Estimated by a model fitted to DFT

[surrogate HSE06] zinc-blende SiC, barium atom occupying a silicon site paired with niobium on the silicon site: charge-conserving binding energy for Ba_Si(+1) + Nb_Si(+1) → Ba_Si–Nb_Si(+2) = 0.07 eV
[estimated HSE06] monoclinic HfO2 (P21/c), complex of an interstitial Li atom and substitutional W on the Hf site at nearest-neighbour separation: binding energy evaluated at the host's own trapped hole's level = -0.2 eV
[estimated HSE06] wurtzite GaN, complex of an Y_Ga substitution and a N vacancy: binding energy of the pair in charge state +3 = 0.42 eV